According to ML-HSE06 + spin-orbit coupling, In0.25Ga0.75Sb/Cd0.375Mg0.625S0.125Se0.6875Te0.1875, coherently strained to (001)-oriented GaSb (remark: this method failed a lab check) has a conduction band discontinuity ΔE_c (positive if higher in Cd0.375Mg0.625S0.125Se0.6875Te0.1875) of 0.09 eV.